| compound | functional | remark | density [g/cm³] |
|---|---|---|---|
| glassy Fe79O14C7 | ML-r²SCAN | a learned potential made the glass | 7.11 |
| glassy Zr0.89B0.11O1.16N0.52 | ML-r2SCAN+rVV10 | a learned potential made the glass | 5.34 |